* Hf0.72Al0.22Zr0.06O0.26N1.09 glass: ML-r²SCAN with HSE06's shift (remark: a learned potential made the glass; this method failed a lab check) estimated band gap energy by the Tauc method 2.96 eV